ML-HSE06 hybrid DFT predicts that rhombohedral CsF6H3Sr (space group R-3, no. 148) has an estimated energy band gap of 9.44 eV.
ML-r2SCAN meta-GGA gives W44Ni34Co22 amorphous alloy (remark: a learned potential made the glass; the modulus is about 15% above a fully relaxed glass's) a Young's modulus of 188 GPa.
ML-r2SCAN meta-GGA gives a neutral Ni vacancy in Co4Ni15Ge (space group P4/mmm) (Ni-rich) a formation energy E_f of 1.28 eV.
ML-r2SCAN meta-GGA gives a ScZn contact to InAlAs2(110) an interface energy of -0.53 J/m^2.
ML-r2SCAN meta-GGA gives hexagonal AuBaBi(20-21) surface (space group P-6m2, no. 187) a surface energy σ of 0.54 J/m^2.
ML-r2SCAN meta-GGA predicts that monoclinic Ca2O8Sn3 (space group C2/m, no. 12) has a r2SCAN high-frequency relative permittivity of 3.43.
ML-r2SCAN+rVV10 predicts that amorphous 68In2O3–20Ga2O3–12Al2O3 (mol%) (remark: a learned potential made the glass) has a Young's modulus of 112 GPa.
ML-HSE06+SOC gives GaP/Al0.5625Ga0.4375As0.3125P0.6875 on a (001) InP substrate (remark: this method failed a lab check) a conduction band step from GaP to Al0.5625Ga0.4375As0.3125P0.6875 of 0.10 eV.